# A fitted model's guesses for known or invented materials

a film of Zr3Si2 on InGaAs2 (001) was studied in ML-r2SCAN with HSE06 band edges (remark: this method failed a lab check), where its Schottky barrier height for electrons equals -0.1 eV.
Within ML-r2SCAN, quasi-harmonic to first order, Hf3SnO8 (I-42m) is found to have an α_V/3 at 300 K (r2SCAN) of 11 ×10⁻⁶ K⁻¹.
AuBr5K6 (C2/m) was studied in ML-r2SCAN+rVV10, where its hole effective mass equals 9 m_0.
Within ML-r²SCAN, the (311) surface of ScTiN2 (P4/mmm) is found to have a work function φ of 2.4 eV.
CuPd(110) on MgTiO3(10−14) (ilmenite structure) was studied in ML-r2SCAN+rVV10 (remark: this method failed a lab check), where its ideal work of separation (W_sep) equals 1.1 J/m2.
The (100) surface of Bi2CdO4 (I4/mmm) was studied in ML-r²SCAN, where its VBM depth below vacuum equals 4.9 eV.
HgMg23O24Sb8Y8 (P3) was studied in ML-r2SCAN, without spin-orbit coupling, averaged at 300 K, over all directions, where its average hole effective mass equals 0.5 m_0.
Within ML-r²SCAN, Br12Ca21H36Re2 (P4mm) is found to have a shear modulus G of 27 GPa.
Within ML-r²SCAN, a film of RhSn2 on GaSb (001) is found to have an interface energy of 0.7 J/m2.
MgSn2Te3 (Fddd) (temperature: 300) was studied in ML-r2SCAN+rVV10, where its Tr(κ_L)/3 of the isotopically pure material at 300 K (BTE, r2SCAN functional) equals 1.0 W/m·K.
Within ML-r²SCAN, Al2InPt8 (C2/m) is found to have a predicted band-gap energy of 0.0 eV.
a (100)-oriented ReZr surface (Cmmm) was studied in ML-r²SCAN, where its work function φ equals 3.7 eV.
Within ML-r2SCAN+D3, amorphous Sb19As13Se68 (remark: a learned potential made the glass) is found to have an energy of formation of -0.1 eV atom⁻¹.
Na2Gd2B2TeO10 (P21/c) was studied in ML-r²SCAN, where its ε_inf equals 3.3.
Nb2Sc3 (I4/mmm) was studied in ML-r²SCAN, where its predicted band-gap energy equals 0.0 eV.
Na6O7Pb2 (P-1) was studied in ML-r²SCAN, where its hole effective mass equals 9 m_0.
Within ML-r²SCAN, a film of PdTe on GaP (001) is found to have an interface energy of 0.7 J/m2.
PdSbSnSr (Cmcm) was studied in ML-r²SCAN, where its resistivity ρ at 300 K equals 34 μΩ cm.
a-(SiO2)0.557(SrO)0.381(La2O3)0.031(MgO)0.031 was studied in ML-HSE06 (remark: a learned potential made the glass), where its predicted E_gap (incl. tail states) equals 5.5 eV.
Within ML-r2SCAN+rVV10, a bilayer of PtTe3 (remark: this method failed a lab check) is found to have an interfacial work of separation of 0.50 J/m2.
a-Hf40Ge22As38 (at.%) was studied in ML-r2SCAN with HSE06's shift (remark: a learned potential made the glass; this method failed a lab check), where its predicted optical band gap E_g from the Tauc plot equals 2.1 eV.
Al6Gd2Ir9W3 (P6_3/mmc) was studied in ML-PBEsol + SOC, where its resistivity ρ at 300 K equals 63 μΩ cm.
F6NbVZn (Cm) was studied in ML-HSE06, where its ε_inf equals 2.8.
Ag4Ga3O28P8Rh (R3) was studied in ML-r²SCAN, where its average electron effective mass equals 1.6 m_0.
Within ML-r²SCAN, Cu2Sn (Fd-3m) is found to have a formation energy of 0.1 eV atom⁻¹.
Within ML-r2SCAN+rVV10, RuAl (110)/1L-phosphorene is found to have an unrelaxed interfacial cleavage energy of 3.8 J/m2.
Within ML-r²SCAN, SrZnGe (P63/mmc) is found to have an orientation-averaged linear expansion coefficient α(300 K) of 15 ×10⁻⁶ K⁻¹.
Within ML-r²SCAN, a dilute Al dopant in fcc rhodium is found to have a heat of solution ΔH_sol from the pure element of -2.0 eV.
Ca7La4Si3Ni2N3 (Cmcm) was studied in ML-HSE06, where its predicted band-gap energy equals 0.0 eV.
Within ML-r²SCAN, Cu2SiY2 (P4/mbm) is found to have a B_0 of 87 GPa.
KO5Tl3U (Cm) (300 K) was studied in ML-r²SCAN, where its isotopically pure lattice thermal conductivity equals 1.0 W/m·K.
Within ML-HSE06, the (11-20) surface of Ca3LaH9 (P3m1) (from the bulk band edges) is found to have a VBM depth below vacuum of 4.5 eV.